Surrogate-model predictions for possibly hypothetical materials (not first-principles results)

ML-HSE06 with spin–orbit coupling gives the junction between In0.375Al0.375Ga0.25N and In0.25Al0.4375Ga0.3125N on a (0001) AlN substrate (remark: this method failed a lab check) an electron barrier from the first layer into the second of 0.38 eV.
ML-r2SCAN gives Sr3Ca2La3Ga3Ge4O22 in P312 an electron effective mass of 0.44 electron masses.